Machine-learning estimates, not calculations

Si2N2O (space group Cmc21), Pd migration by the interstitial mechanism, orthorhombic, charge +2 by estimated r2SCAN => migration barrier 0.59 eV
wurtzite ZnO (space group P6₃mc, #186), vacancy-assisted diffusion of substitutional Se on O sites, neutral charge state by ML-estimated r2SCAN => migration barrier 2.71 eV
orthorhombic YF₃ (space group Pnma, #62), Cdᵢ migration, 2+ charge state by surrogate HSE06 => migration barrier 1.42 eV
zinc-blende ZnTe (space group F4̄3m, #216), Cᵢ migration, 2+ charge state by ML-HSE06 => migration barrier 0.89 eV
hcp Co (space group P6₃/mmc, #194), vacancy-assisted diffusion of substitutional Sc on Co sites by surrogate r2SCAN => migration barrier 1.1 eV
monoclinic HfO₂ (space group P2₁/c, #14), Feᵢ migration, 4+ charge state by ML-estimated r2SCAN => migration barrier 2.96 eV
monoclinic ZrO₂ (space group P2₁/c, #14), Naᵢ migration, 1+ charge state by estimated r2SCAN => migration barrier 2.33 eV
ZnS (space group F-43m), Pd migration by the interstitial mechanism, zinc-blende, charge +1 by ML-r2SCAN => migration barrier 0.35 eV